Estimated by a model fitted to DFT

compound, method, remark, separation work [J m-2]
fcc Co(111)/C15 MgCu2(111) interface, estimated r²SCAN+rVV10, -, 3.61
hexagonal Zr5Ge3(10-10)/cubic NaCl(110) interface, estimated r²SCAN+rVV10, this method failed a lab check: work of separation, 0.9
P63/mmc WS2(0001) on P21 Te2O5(10-1), estimated r²SCAN+rVV10, -, 0.27
cubic RhSi(110)/tetragonal SnO2(100) interface, estimated r²SCAN+rVV10, this method failed a lab check: work of separation, 2.42
cubic NiAl(111)/cubic BAs(111)B interface, estimated r²SCAN+rVV10, this method failed a lab check: work of separation, 3.18
monoclinic ZrS3(001)/monoclinic As2Se3(010) interface, estimated r²SCAN+rVV10, -, 0.26
kagome CoSn(0001)/orthorhombic MoP2(010) interface, estimated r²SCAN+rVV10, -, 2.67
hexagonal Hf2S(10-12)/orthorhombic ScGe(111) interface, estimated r²SCAN+rVV10, -, 2.62